Approximate values from a learned model for real and hypothetical materials (not simulated directly)

Crystal & Symmetry & Case & Theory & Remark & Result \\
\hline
Ag5AuO4 & C2/m & - & ML-DFT-r2SCAN & - & energy of formation -0.14 eV/atom \\
LiSi$_{4}$B$_{4}$SbO$_{16}$ & P2/c, monoclinic & - & ML-DFT-r2SCAN & - & hole mass 9.0 m_e \\
ordered Hg$_{0.125}$Zn$_{0.875}$Se & F$\bar{4}$3m, cubic & migration of the selenium interstitial, path: the easiest & ML-r2SCAN on a learned potential's paths & - & migration barrier 0.30 eV \\
Ta$_{4}$AlC$_{3}$ (0001) on a SiC (110) [F$\bar{4}$3m] substrate & - & - & ML-r2SCAN+rVV10 with HSE06 band edges & this method failed a lab check & electron barrier 0.39 eV \\